Estimates, from a fitted model

Table. ML-estimated band gap [eV].
Br1.6Cl0.4O5 3.8
Sr2BiAsO6 (space group Cmc2_1, No. 36) 3.4
Cs2Si(PSe3)2 2.1
Pb3OsO6 1.2
GeSSe 2.6
LiMg0.25V0.75O3 3.0
MoSe3Pb2O11 (space group P2_1/c, No. 14) 3.5
Cs0.5Rb0.5Tl0.84Cl3 2.7
Sr7Zr(BiO3)6 3.2
Zn0.48Mn0.52In2Se4 1.7
Ti2Se4Cl2O11 3.3
RbNbN2 2.3
TiPt0.9Ir0.1O3 1.3
Ge2SiPbS6 2.4
Ga1.89Fe0.11O3 4.1
K3In3GeSe8 2.2